Surrogate-model predictions

Formula & Case & Method & Remark & E$_{CBM}$ - E(+1/0) [eV] \\
\hline
α-tin(II) oxide & Y-B pair (Y$_{Sn}$–B$_{Sn}$) & ML-estimated HSE06 hybrid DFT & shallow levels aren't counted & 0.42 \\